Values estimated by a neural network for possibly hypothetical materials

ML-DFT-r2SCAN predicts that the crystalline Mo3AlC4/a-Al2O3 interface, with 7 O/nm² at the interface (remark: a learned potential made the glass; this method failed a lab check) has an effective work function of 4.61 eV.

ML-DFT-r2SCAN predicts that the Mn3Cr/a-SiO2 interface (remark: a learned potential made the glass; this method failed a lab check) has an effective work function of 4.17 eV.

ML-DFT-r2SCAN gives the largely disordered PbTa/a-Al2O3 interface (remark: a learned potential made the glass; this method failed a lab check) an effective work function of 4.16 eV.

ML-DFT-r2SCAN gives the crystalline Mo3Rh/a-HfO2 interface, with 7 O/nm² at the interface (remark: a learned potential made the glass; this method failed a lab check) an effective work function of 4.74 eV.

ML-DFT-r2SCAN predicts that the Ir/a-HfSiO4 interface, with 4.5 O/nm² at the interface (remark: a learned potential made the glass; this method failed a lab check) has an effective work function of 5.90 eV.

ML-DFT-r2SCAN gives the Nb3Mn/a-HfSiO4 interface (remark: a learned potential made the glass; this method failed a lab check) an effective work function of 4.05 eV.

ML-DFT-r2SCAN predicts that the crystalline Nb3TiN4/a-HfO2 interface (remark: a learned potential made the glass; this method failed a lab check) has an effective work function of 3.70 eV.

ML-DFT-r2SCAN predicts that Ni3Pd on amorphous HfO2 (remark: a learned potential made the glass; this method failed a lab check) has an effective work function of 4.44 eV.

ML-DFT-r2SCAN predicts that the crystalline PtZrC2/a-ZrO2 interface (remark: a learned potential made the glass; this method failed a lab check) has an effective work function of 4.22 eV.

ML-DFT-r2SCAN predicts that CaSc on amorphous ZrO2 (remark: a learned potential made the glass; this method failed a lab check) has an effective work function of 3.54 eV.

ML-DFT-r2SCAN predicts that the GaNi/a-HfO2 interface (remark: a learned potential made the glass; this method failed a lab check) has an effective work function of 4.00 eV.

ML-DFT-r2SCAN predicts that the crystalline Ti3MoN4/a-SiO2 interface (remark: a learned potential made the glass; this method failed a lab check) has an effective work function of 3.57 eV.

ML-DFT-r2SCAN gives the Ir3Y/a-Al2O3 interface (remark: a learned potential made the glass; this method failed a lab check) an effective work function of 3.97 eV.

ML-DFT-r2SCAN predicts that the TlRu/a-ZrO2 interface (remark: a learned potential made the glass; this method failed a lab check) has an effective work function of 4.02 eV.

ML-DFT-r2SCAN predicts that the CaPt/a-SiO2 interface (remark: a learned potential made the glass; this method failed a lab check) has an effective work function of 3.05 eV.

ML-DFT-r2SCAN predicts that the crystalline Mg3ScN4/a-SiO2 interface (remark: a learned potential made the glass; this method failed a lab check) has an effective work function of 3.45 eV.

ML-DFT-r2SCAN gives the Ir3Mo/a-SiO2 interface (remark: a learned potential made the glass; this method failed a lab check) an effective work function of 4.67 eV.

ML-DFT-r2SCAN gives the crystalline PtRu/a-HfO2 interface (remark: a learned potential made the glass; this method failed a lab check) an effective work function of 4.99 eV.

ML-DFT-r2SCAN predicts that the IrMg/a-Al2O3 interface, with 4.5 O/nm² at the interface (remark: a learned potential made the glass; this method failed a lab check) has an effective work function of 3.93 eV.

ML-DFT-r2SCAN gives the Cu3Zr/a-ZrO2 interface, with 7 O/nm² at the interface (remark: a learned potential made the glass; this method failed a lab check) an effective work function of 3.99 eV.

ML-DFT-r2SCAN gives the Ta3Sc/a-ZrO2 interface, with 7 O/nm² at the interface (remark: a learned potential made the glass; this method failed a lab check) an effective work function of 3.63 eV.

ML-DFT-r2SCAN predicts that the largely disordered Sb/a-ZrO2 interface (remark: a learned potential made the glass; this method failed a lab check) has an effective work function of 4.47 eV.

ML-DFT-r2SCAN predicts that the Ti3Sb/a-HfO2 interface (remark: a learned potential made the glass; this method failed a lab check) has an effective work function of 3.54 eV.

ML-DFT-r2SCAN predicts that the crystalline MoTa/a-HfSiO4 interface, with 4.5 O/nm² at the interface (remark: a learned potential made the glass; this method failed a lab check) has an effective work function of 4.40 eV.

ML-DFT-r2SCAN predicts that the Be3Tl/a-Al2O3 interface, with 7 O/nm² at the interface (remark: a learned potential made the glass; this method failed a lab check) has an effective work function of 3.93 eV.

ML-DFT-r2SCAN predicts that the largely disordered AlY/a-HfSiO4 interface (remark: a learned potential made the glass; this method failed a lab check) has an effective work function of 3.63 eV.

ML-DFT-r2SCAN predicts that the Re3Fe/a-Al2O3 interface (remark: a learned potential made the glass; this method failed a lab check) has an effective work function of 4.29 eV.

ML-DFT-r2SCAN predicts that the Ir3Zn/a-HfSiO4 interface, with 2 O/nm² at the interface (remark: a learned potential made the glass; this method failed a lab check) has an effective work function of 5.23 eV.

ML-DFT-r2SCAN gives the largely disordered Tl3Ni/a-Al2O3 interface (remark: a learned potential made the glass; this method failed a lab check) an effective work function of 3.79 eV.

ML-DFT-r2SCAN predicts that the Os3Nb/a-Al2O3 interface (remark: a learned potential made the glass; this method failed a lab check) has an effective work function of 4.34 eV.

ML-DFT-r2SCAN gives the PtZr/a-HfO2 interface (remark: a learned potential made the glass; this method failed a lab check) an effective work function of 3.64 eV.

ML-DFT-r2SCAN gives the Re3Ru/a-HfO2 interface, with 4.5 O/nm² at the interface (remark: a learned potential made the glass; this method failed a lab check) an effective work function of 4.65 eV.